## interface between Ti3Rh and ZrO2
ML-r²SCAN results
remark: a learned potential made the glass; this method failed a lab check
effective gate work function φm,eff: 3.76 eV

## a-SiO2/(Ra,Be)Ox/a-HfO2 (Ra:Be = 75:25 in the interlayer)
ML-r²SCAN results
remark: a learned potential made the glass; this method failed a lab check; the HfO2 is largely crystalline
change in threshold voltage: -0.974 V

## rhombohedral ordered Sr4Mg0.75Zn0.25O5 (No. 160)
ML-PBE0 results
formation energy: -2.66 eV per atom

## rhombohedral Cr5S7 (No. 160)
ML-r2SCAN+rVV10, quasi-harmonic to first order results
average linear CTE at 300 K (r2SCAN): 10.3 ppm/K

## monoclinic VO3 (No. 12)
ML-r2SCAN+rVV10 results
bulk modulus B0: 36.7 GPa

## C24H34O2S2 (P-1), O vacancy, in the growth that favours it most
ML-r2SCAN+rVV10 with HSE06 band edges results
remark: further charges may be stable
formation energy (EF = Eg/2): 0.64 eV

## Mg0.9In0.1O1.05/4H-SiC
ML-r2SCAN with hybrid band edges results
remark: a learned potential made the glass; this method failed a lab check
ΔEc (insulator relative to the semiconductor): -0.89 eV

## orthorhombic SrHo2CuO5(102) slab (No. 62), from the bulk band edges
ML-r²SCAN results
remark: 4f levels left out
ionisation energy: 4.50 eV

## Ta2C(0001) (anti-CdI2 type) with a Ni(001) overlayer
ML-r2SCAN+rVV10 results
remark: this method failed a lab check
ideal work of separation: 5.75 J m⁻²

## tetragonal ordered Sr0.5Ca0.5S(118) slab (No. 141)
ML-r2SCAN+rVV10 results
ionisation energy: 4.79 eV

## interface between TaNb and SiO2
ML-r²SCAN results
remark: a learned potential made the glass
unrelaxed W_sep: 2.51 J m⁻²

## a-SiO2/(Yb,Ca)Ox/a-HfO2 (Yb:Ca = 75:25 in the interlayer)
ML-r²SCAN results
remark: a learned potential made the glass; this method failed a lab check; the HfO2 is largely crystalline
change in threshold voltage: -0.439 V